Properties predicted by machine learning.

We ran ML-DFT (r2SCAN) on Ho2Mg14Ga3Mo3 (Pnma) (remark: 4f levels left out) and found that its predicted band gap is 0.00 eV. When a Cu_Ga center in cubic ordered In0.875Ga0.125P (F-43m, No. 216) is calculated with ML-hybrid DFT (HSE06) (remark: further charges may be stable), the (0/1-) defect level above the top of the valence band is 0.20 eV. When an AlxGa1−xP (x = 0.875)/AlAs heterostructure on In0.1875Al0.8125P(001) is calculated with ML-HSE06 with spin–orbit coupling (remark: this method failed a lab check), the ΔE_v (first layer relative to the second layer) is -0.49 eV. When BaRhGe (P213) is calculated with ML-PBEsol with spin–orbit coupling, the electron-phonon resistivity at 300 K is 74 μΩ cm.